Estimated by a model fitted to DFT

monoclinic hafnium oxide in P2$_1$/c, v$_{\mathrm{Hf}}$-Na$_{\mathrm{Hf}}$
functional: ML-estimated HSE06 hybrid DFT
E$_{bind}$ (positive if bound) for Na$_{\mathrm{Hf}}$′′′ + v$_{\mathrm{Hf}}$′′′′ → (Na$_{\mathrm{Hf}}$-v$_{\mathrm{Hf}}$)′′′′′′′: -1.63 eV